Formula & Symmetry & Method & Static permittivity \\
\hline
KMn2NaO12Si4 & C2/m & ML-r2SCAN+U and HSE06 & 6.7 \\